Neural-network predictions for materials that may not exist

[ML-r²SCAN] YCo4Ga(041) (No. 65): E_surf = 1.90 J/m2
[ML-r²SCAN] LuScO3 (lutetium scandium oxide) (No. 161), (11-20)-oriented surface: E_surf = 1.61 J/m2
[ML-r2SCAN+U] LaGd(BO3)2(0001) (No. 148): E_surf = 0.98 J/m2
[ML-r2SCAN+rVV10] Y7GaSe20(15-1) (No. 8): E_surf = 0.44 J/m2